Estimates from a network trained on simulations for materials that may not exist (not calculations):

At the ML-r²SCAN level, crystalline Mo3Tc on amorphous Al2O3 with 2 O/nm² between them (remark: a learned potential made the glass) shows an unrelaxed W_sep of 2.01 J/m^2.

At the ML-r²SCAN level, a neutral O vacancy (V_O) in CsK(OH)2 (P21) (O-rich) shows an energy of formation of 3.93 eV.

According to ML-r²SCAN+rVV10, Al (100) with a LiGa (100) overlayer (remark: this method failed a lab check) has a W_sep of 1.63 J/m^2.

According to ML-r²SCAN, a pair of Ni_Ge and Ge_Ni antisite defects in Ni2GeSb (Pmma) (charge: 0) has a site-exchange energy for two neighboring atoms of 2.09 eV.